compound; symmetry; method; estimated onset above band gap [eV]
Si2TeS2; Cc; ML-r2SCAN+rVV10 shifted to the HSE06 gap; 0.168
Np2O3I4; C2/m; ML-r2SCAN+rVV10 shifted to the HSE06 gap; 0.087
Rb18SbRu3NF37; Ima2; ML-r2SCAN shifted to the HSE06 gap; 0.790
CsRb2MgBr5; I4/mcm; ML-r2SCAN+rVV10 shifted to the HSE06 gap; 0.145